Similarly, the ML-estimated band gap of CdGeSe3 is 2.56 eV.
Similarly, the ML-estimated band gap of Hf3Ni3As4 (I-43d) is 0.36 eV.
Similarly, the ML-estimated formation enthalpy of Sc2Al2Cr2O9 is -3.21 eV/atom.
Similarly, the ML-estimated lattice constant c of Rb2KMnF6 (I4/mmm, tetragonal) is 8.42 Å.
Similarly, the ML-estimated band gap of CsLuBeTe3 is 2.16 eV.
Similarly, the ML-estimated relative permittivity of Y2Al2FeS7 is 8.4.
Similarly, the ML-estimated high-frequency relative permittivity of Al0.89In0.11N is 4.02.
Similarly, the ML-estimated relative permittivity of Ca0.24Mg0.76O is 13.4.